Estimated by a model fitted to DFT

ordered Hf0.5Zr0.5O2 (Pc), complex formed by substitutional N on the O site and the Hf self-interstitial, alloy with ordered site occupancy by ML-predicted HSE (remark: shallow levels aren't counted) -> (-/2-) level relative to the valence band maximum 5.24 eV
A-type La2O3, complex formed by substitutional Ni on the La site and substitutional Zn on the La site by ML-HSE (remark: shallow levels aren't counted) -> (4-/6-) level relative to the valence band maximum 5.13 eV
diamond cubic Si (Fd-3m), interstitial Cr next to interstitial O by ML-HSE (remark: shallow levels aren't counted) -> (+/0) level relative to the valence band maximum 1.13 eV
α-quartz GeO2 (P3121), La on Ge's site next to Si on Ge's site by ML-predicted HSE (remark: shallow levels aren't counted) -> (0/-) level relative to the valence band maximum 2.04 eV
monoclinic Ga2O3, complex formed by substitutional Ca on the Ga site and substitutional Mo on the Ga site by estimated HSE (remark: shallow levels aren't counted) -> (+/0) level relative to the valence band maximum 2.44 eV
baddeleyite-type HfO2, complex formed by substitutional Mn on the Hf site and substitutional Ta on the Hf site by ML-predicted HSE (remark: shallow levels aren't counted) -> (3+/2+) level relative to the valence band maximum 0.28 eV
zinc-blende InP (F-43m), N on P's site next to Sn on In's site by ML-estimated HSE (remark: shallow levels aren't counted) -> (0/-) level relative to the valence band maximum 1.33 eV
α-BeO, complex formed by a vacant O site and interstitial K by estimated HSE (remark: shallow levels aren't counted) -> (0/-) level relative to the valence band maximum 6.94 eV
baddeleyite (O2Zr), complex formed by substitutional Ca on the Zr site and interstitial Na by surrogate HSE (remark: shallow levels aren't counted) -> (+/-) level relative to the valence band maximum 1.08 eV
theta-Al2O3, complex formed by substitutional C on the O site and interstitial C by ML-HSE (remark: shallow levels aren't counted) -> (+/0) level relative to the valence band maximum 3.11 eV
cubic BN, complex formed by substitutional C on the B site and substitutional Lu on the B site by surrogate HSE (remark: shallow levels aren't counted) -> (+/-) level relative to the valence band maximum 4.78 eV
rutile SnO2 (P42/mnm), interstitial K next to interstitial Sn by ML-HSE (remark: shallow levels aren't counted) -> (3+/2+) level relative to the valence band maximum 2.58 eV